Rough figures, taken from calculations and perturbed at random

Within approximate HSE06, the 1NN complex of substitutional Si on the Hf site with Si occupying one Hf site in monoclinic HfO2 is found to have a CBM-referenced depth of ε(0/-2) of 1.12 eV.